# Neural-network predictions for possibly hypothetical materials (not first-principles results)

Nd4MgMn2BeO12 (space group #4) was studied in ML-r²SCAN+U, where its vibrational free energy at 600 K equals -37 meV atom⁻¹.
Gd2(TeO4)3 (space group #148) was studied in ML-r2SCAN meta-GGA, where its vibrational free energy at 600 K equals -49 meV atom⁻¹.
ZnGaP (space group #12) was studied in ML-r2SCAN meta-GGA, where its vibrational free energy at 600 K equals -155 meV atom⁻¹.
CdBiF6 (space group R-3) was studied in ML-r2SCAN meta-GGA, where its vibrational free energy at 600 K equals -149 meV atom⁻¹.
Within ML-r²SCAN+rVV10, TlAlS2 (space group C2/m) is found to have a vibrational free energy at 600 K of -167 meV atom⁻¹.
Within ML-r2SCAN meta-GGA, YAgOS (space group #129) is found to have a vibrational free energy at 600 K of -137 meV atom⁻¹.
DyOBr (space group #129) was studied in ML-r²SCAN+rVV10, where its vibrational free energy at 600 K equals -132 meV atom⁻¹.
Be3In2O4 (space group #194) was studied in ML-r2SCAN meta-GGA, where its vibrational free energy at 600 K equals -24 meV atom⁻¹.
Within ML-r2SCAN meta-GGA, CuAlSnO4 (space group #74) is found to have a vibrational free energy at 600 K of -37 meV atom⁻¹.
Within ML-r2SCAN meta-GGA, Zr4NbC5 (space group R-3m) is found to have a vibrational free energy at 600 K of -32 meV atom⁻¹.
Within ML-r2SCAN meta-GGA, SrZn2(AsO4)2 (space group #148) is found to have a vibrational free energy at 600 K of -59 meV atom⁻¹.
Within ML-r2SCAN meta-GGA, NaLi17O9 (space group #44) is found to have a vibrational free energy at 600 K of -3 meV atom⁻¹.
Within ML-r²SCAN+U, RaNiCr2O8 (space group #1) is found to have a vibrational free energy at 600 K of -55 meV atom⁻¹.
Eu2SiO5 (space group #14) was studied in ML-r2SCAN meta-GGA, where its vibrational free energy at 600 K equals -47 meV atom⁻¹.
Within ML-r2SCAN meta-GGA, sodium fluoride (space group #225) is found to have a vibrational free energy at 600 K of -99 meV atom⁻¹.
Mn4Ru7Ge6 (space group #229) was studied in ML-r2SCAN meta-GGA, where its vibrational free energy at 600 K equals -145 meV atom⁻¹.
Within ML-r2SCAN meta-GGA, Zn2Cu4O5F (space group C2/m) is found to have a vibrational free energy at 600 K of -78 meV atom⁻¹.
MnScO3 (space group P21/c) was studied in ML-r²SCAN+U, where its vibrational free energy at 600 K equals -36 meV atom⁻¹.
Within ML-r2SCAN meta-GGA, Sr2Cu6Ag3WO10 (space group P-1) is found to have a vibrational free energy at 600 K of -112 meV atom⁻¹.
ordered Cd0.5Zn0.5GeP2 (space group #82) was studied in ML-r2SCAN meta-GGA, where its vibrational free energy at 600 K equals -116 meV atom⁻¹.
ScLu2(PO4)3 (space group #5) was studied in ML-r²SCAN+U, where its vibrational free energy at 600 K equals -10 meV atom⁻¹.
RaFeOsO6 (space group P312) was studied in ML-r²SCAN+U, where its vibrational free energy at 600 K equals -68 meV atom⁻¹.
Y4Al2O9 (space group P21/c) was studied in ML-r2SCAN meta-GGA, where its vibrational free energy at 600 K equals -37 meV atom⁻¹.
NaCdBr3 (space group #33) was studied in ML-r²SCAN+rVV10, where its vibrational free energy at 600 K equals -238 meV atom⁻¹.